Machine-learning estimates, not calculations

compound, method, remark, result
Fm-3m ThN(111) on I4/mcm W2B(101), ML-estimated r2SCAN+rVV10, -, separation work 3.89 J/m²
tetragonal WSi2(001)/cubic Rb2SnCl6(100) junction, ML-estimated r2SCAN+rVV10, this method failed a lab check: work of separation, separation work 0.29 J/m²
orthorhombic Cs2Se3(110)/trigonal CaZn2P2(0001) junction, ML-estimated r2SCAN+rVV10, -, separation work 0.43 J/m²
cubic Si(111)/SiO2(110) [I-42d] junction, ML-estimated r2SCAN+rVV10, -, separation work 1.97 J/m²
Fe(110) on TiAl-ended Ti3AlC(001) (antiperovskite structure), ML-estimated r2SCAN+rVV10, "this method has passed no lab check, and failed one on pairs that react", ideal work of separation (W_sep) 3.77 J/m²
hexagonal SrAs(10-10)/cubic GeTe(110) junction, ML-estimated r2SCAN+rVV10, -, separation work 0.96 J/m²
cubic LaTe(100)/cubic VTc(100) junction, ML-estimated r2SCAN+rVV10, -, separation work 2.39 J/m²
orthorhombic RuGa2(001)/InSe(0001) [P-6m2] junction, ML-estimated r2SCAN+rVV10, -, separation work 0.67 J/m²
cubic NdTe(100)/cubic Lu2O3(100) junction, ML-estimated r2SCAN+rVV10, this method failed a lab check: work of separation, separation work 1.09 J/m²
orthorhombic Si2N2O(100)/rhombohedral Cr2O3(01-12) junction, ML-estimated r2SCAN+rVV10, -, separation work 3.21 J/m²
Im-3m Ir3Ge7(110) on Cmcm ZrGe2(010), ML-estimated r2SCAN+rVV10, -, separation work 2.41 J/m²
orthorhombic NiB(010)/tetragonal W2B(101) junction, ML-estimated r2SCAN+rVV10, -, separation work 4.26 J/m²
tetragonal CaGeN2(001)/cubic CaO(100) junction, ML-estimated r2SCAN+rVV10, -, separation work 0.81 J/m²
P6/mmm LaGa2(10-12) on Pm-3m LaMg(110), ML-estimated r2SCAN+rVV10, -, separation work 1.97 J/m²
P63/mmc C(0001) on R-3m RbSmO2(10-14), ML-estimated r2SCAN+rVV10, this method failed a lab check: work of separation, separation work 0.31 J/m²
Fm-3m Al(100) on P63mc CdSe(10-10), ML-estimated r2SCAN+rVV10, this method failed a lab check: work of separation, separation work 0.68 J/m²
cubic Ni3Si(111)/rhombohedral Sb(0001) junction, ML-estimated r2SCAN+rVV10, -, separation work 1.61 J/m²
Im-3m Li(100) on Fm-3m ScB12(100), ML-estimated r2SCAN+rVV10, -, separation work 2.72 J/m²
hexagonal Zr(0001)/trigonal SrMg2Bi2(0001) junction, ML-estimated r2SCAN+rVV10, this method failed a lab check: work of separation, separation work 1.66 J/m²
trigonal Ti3O(10-11)/cubic HfN(100) junction, ML-estimated r2SCAN+rVV10, -, separation work 2.65 J/m²
tetragonal TiAlN2(001) [rock salt (100)]/tetragonal Ni3P(110) junction, ML-estimated r2SCAN+rVV10, -, separation work 3.13 J/m²
cubic Pd3Sn(110)/tetragonal Dy2O2Te(103) junction, ML-estimated r2SCAN+rVV10, this method failed a lab check: work of separation, separation work 1.52 J/m²
cubic NbIr3(100)/cubic YPt2(100) junction, ML-estimated r2SCAN+rVV10, -, separation work 4.58 J/m²
rhombohedral SrSn2As2(0001)/orthorhombic ZnAs(001) junction, ML-estimated r2SCAN+rVV10, this method failed a lab check: work of separation, separation work 0.51 J/m²